According to ML-r2SCAN with spin–orbit coupling, rubidium metatitanate (space group Cmce) has a linear spin-splitting coefficient of the conduction band of 0.0000 eV Å.

At the ML-r2SCAN with spin–orbit coupling level, Fr₆Ti₃Pb₂I₂₂ (space group P2₁/c) shows a linear spin-splitting coefficient of the conduction band of 0.0000 eV Å.

At the ML-r2SCAN with spin–orbit coupling level, Rb₂AgTaS₄ (space group Fddd) shows a linear spin-splitting coefficient of the conduction band of 0.0000 eV Å.

According to ML-r2SCAN with spin–orbit coupling, LuPO4 (space group P21/c) has a linear spin-splitting coefficient of the conduction band of 0.0000 eV Å.

At the ML-r2SCAN with spin–orbit coupling level, GaTeCl (space group Pnnm) shows a linear spin-splitting coefficient of the conduction band of 0.0000 eV Å.

At the ML-r2SCAN with spin–orbit coupling level, Fr₅NpO₆ (space group C2/m) shows a linear spin-splitting coefficient of the conduction band of 0.0000 eV Å.

At the ML-r2SCAN with spin–orbit coupling level, C15H11VO2S (space group P-1) shows a linear spin-splitting coefficient of the conduction band of 0.0000 eV Å.

At the ML-r2SCAN with spin–orbit coupling level, Li₃SbSe₄ (space group I4̄2m) shows a linear spin-splitting coefficient of the conduction band of 0.0749 eV Å.

At the ML-r2SCAN with spin–orbit coupling level, Rb₂Na₂Mo₅O₁₇ (space group P1̄) shows a linear spin-splitting coefficient of the conduction band of 0.0000 eV Å.

According to ML-r2SCAN with spin–orbit coupling, BiGaS₃ (space group Pnma) has a linear spin-splitting coefficient of the conduction band of 0.0000 eV Å.

According to ML-r2SCAN with spin–orbit coupling, K3Tl4InI8 (space group R-3m) has a linear spin-splitting coefficient of the conduction band of 0.0000 eV Å.

At the ML-r2SCAN with spin–orbit coupling level, Mn₇H₅KO₅S (space group P1̄) shows a linear spin-splitting coefficient of the conduction band of 0.0000 eV Å.